Estimated by a model fitted to DFT

- MoGe2(100) covered by NbGe2(0001): ML-estimated r2SCAN+rVV10 work of separation 2.59 J/m²
- CoAl(110) on MoC(10−10) (tungsten carbide structure): ML-estimated r2SCAN+rVV10 (remark: this method has passed no lab check, and failed one on pairs that react) work of separation 4.42 J/m²
- LaSn3(100) covered by Pd3Te2(110): ML-estimated r2SCAN+rVV10 work of separation 1.89 J/m²
- P-3m1 PtTe2(0001) on Fm-3m Rh(100): ML-estimated r2SCAN+rVV10 work of separation 2.36 J/m²
- Co2MnAl(100) covered by Lu(10-10): ML-estimated r2SCAN+rVV10 work of separation 3.85 J/m²
- SrCuAs(10-10) covered by HfGe2(001): ML-estimated r2SCAN+rVV10 (remark: this method failed a lab check: work of separation) work of separation 1.34 J/m²
- Cmcm InVO4(010) on P-3m1 HfSe2(0001): ML-estimated r2SCAN+rVV10 work of separation 0.24 J/m²
- Li(100) covered by TiIr3(100): ML-estimated r2SCAN+rVV10 work of separation 3.47 J/m²